Neural-network predictions for possibly hypothetical materials (not simulated directly).

1. Li3SmSb2S8 (space group P21), (001) surface, from the bulk band edges: ML-HSE06 (remark: 4f levels left out) ionization energy 6.6 eV
2. (210)-oriented Ti3PtN surface (space group Pm-3m, #221): ML-r2SCAN surface energy 2.5 J/m2
3. Y8Ti5Se3O28 (space group R-3m, #166): ML-r2SCAN+U energy of formation -3.1 eV/atom
4. Y6Mg9Ga2Ag2Au (space group Cm, #8): ML-r2SCAN plasma frequency 2.7 eV
5. Lu12Si5S28 (space group P1, #1): ML-r2SCAN+rVV10 bulk modulus 66 GPa
6. (0001)-oriented Mo2Pd2C surface (space group R-3m, #166): ML-RPBE adsorption energy of S by RPBE -0.7 eV
7. ZnBe3Se4 (space group P-43m, #215), substitutional N impurity at the Se site (N_{Se}): an ML model of the study of a defect (r2SCAN, against HSE06's band edges, with one trapped carrier's self-interaction removed) (remark: further charges may be stable) defect's formation energy in mid-gap, under the growth that favours it 1.3 eV
8. SnNb2O7 (space group P21/c, #14): ML-r2SCAN+rVV10 (remark: without LO-TO splitting) top optical phonon 911 cm-1
9. C10H10Cl2N2 (space group C2/c, #15): ML-HSE06 estimated band gap 4.1 eV
10. Fm-3m Cu(110) on Fm-3m CaF2(111): ML-r2SCAN+rVV10 with HSE06 band edges (remark: this method failed a lab check) electron barrier 3.3 eV
11. MgZnTe2 (space group I-42d, #122), Te vacancy (V_{Te}), at the defect's most favorable μ limit: ML-r2SCAN+rVV10 with HSE06 band edges (remark: further charges may be stable) formation energy with Fermi level in mid gap 2.6 eV
12. Y5GeS4 (space group Cmcm, #63): ML-r2SCAN bulk modulus 90 GPa
13. (001)-oriented GdTiTe3 surface (space group Pnma, #62): ML-r2SCAN surface energy 0.4 J/m2
14. RhOsSbTeS2 (space group P21, #4): ML-r2SCAN+rVV10 estimated band gap 0.7 eV
15. Al0.25Ga0.75As0.5625Sb0.4375/InxGa1−xP (x = 0.625) heterostructure, coherently strained to (001)-oriented In0.5Al0.5As: ML-HSE06 with spin–orbit coupling (remark: this method failed a lab check) electron barrier from the first layer into the second -0.2 eV
16. (001)-oriented CoIr3O6 surface (space group P2/m, #10): ML-RPBE adsorption energy of S by RPBE -0.4 eV